Machine-learning estimates for possibly hypothetical materials

Pa2AlGaO6 in P3m1 / ML-r2SCAN / hole effective mass 5.5 m₀
amorphous AsSbTeSe (atomic ratio As:Sb:Te:Se = 8:32:5:55) / ML-r²SCAN+rVV10 (remark: a learned potential made the glass) / formation energy E_f -0.13 eV atom⁻¹
InSbF6 in Fm-3m, No. 225 / ML-r2SCAN / enthalpy of formation -2.48 eV atom⁻¹
C6H6N2O8Pu in Pc, No. 7 / ML-HSE06 / predicted band gap Eg 3.46 eV
ZnMo2O7 (100) in P2_1, No. 4 / ML-r2SCAN / γ_surf 0.25 J/m²
Y4BiP3 in P-6m2, No. 187 / ML-r2SCAN / predicted band gap Eg 0.00 eV
In2TiSe5 (110) in C2/m, No. 12 / ML-r2SCAN / γ_surf 0.22 J/m²
amorphous FeCoSiB (atomic ratio Fe:Co:Si:B = 54:19:14:13) / ML-r2SCAN (remark: a learned potential made the glass; the modulus is about 15% above a fully relaxed glass's) / elastic modulus (E) 169 GPa
CdBeSe2 in Pna2_1, No. 33, Al-for-Be substitution / ML-r²SCAN with HSE06 band edges (remark: further charges may be stable) / (+/0) level relative to the valence band maximum 2.81 eV
In0.3125Ga0.6875As0.6875Sb0.3125/In0.375Al0.625As0.75P0.25 heterojunction, (001) orientation, at the in-plane lattice constant of InP / ML-HSE06+SOC (remark: this method failed a lab check) / conduction band offset of In0.375Al0.625As0.75P0.25 with respect to In0.3125Ga0.6875As0.6875Sb0.3125 0.60 eV
Rh in Mo at 900 K / ML-r2SCAN / Gibbs free energy of grain boundary segregation -1.21 eV
amorphous Sb47As17Te36 / ML-r²SCAN with HSE06's shift (remark: a learned potential made the glass; this method failed a lab check) / predicted Tauc-plot optical bandgap 0.41 eV
MgCl2 (magnesium chloride) in P4_2/mnm, No. 136, Cl self-interstitial / ML-HSE06 (remark: further charges may be stable) / (+/0) level relative to the valence band maximum 1.94 eV
FeGa(ScO3)2 in R-3 / ML-r²SCAN+U and HSE06 / εs 20.3
amorphous FeSiP (atomic ratio Fe:Si:P = 81:13:6) / ML-r2SCAN (remark: a learned potential made the glass; the modulus is about 15% above a fully relaxed glass's) / elastic modulus (E) 152 GPa
AuGa2/N-terminated diamond(100) stack / ML-r²SCAN with HSE06 band edges (remark: this method failed a lab check) / φBn 3.34 eV
hexagonal TaS2(0001)/rhombohedral Bi2Se3(0001) Schottky contact / ML-r²SCAN+rVV10 with HSE06 band edges (remark: this method failed a lab check) / φBn 0.10 eV
Rb12GaB3O12 in R-3c, No. 167 / ML-HSE06 / predicted band gap Eg 3.57 eV
amorphous PTeSe (atomic ratio P:Te:Se = 12:9:79) / ML-r²SCAN+rVV10 (remark: a learned potential made the glass) / formation energy E_f 0.08 eV atom⁻¹
ZnGa2O4 (zinc gallate) in I-4, No. 82, Yb-for-Zn substitution / ML-r²SCAN with HSE06 band edges (remark: further charges may be stable) / (+/0) level relative to the valence band maximum 3.42 eV
rock-salt KF(100)/rhombohedral Al2O3(01-12), coincidence cell 2 / ML-r²SCAN+rVV10 with HSE06 band edges / valence band offset of KF with respect to Al2O3 -2.84 eV
amorphous Si18.7Sn14.7O66.7 / ML-r²SCAN+rVV10 (remark: a learned potential made the glass) / formation energy E_f -2.36 eV atom⁻¹
Mg3Ga4Se9 in C2, No. 5 / ML-HSE06 / predicted band gap Eg 2.60 eV
amorphous GeAsSeS (atomic ratio Ge:As:Se:S = 7:10:73:10) / ML-r²SCAN+rVV10 (remark: a learned potential made the glass) / formation energy E_f 0.00 eV atom⁻¹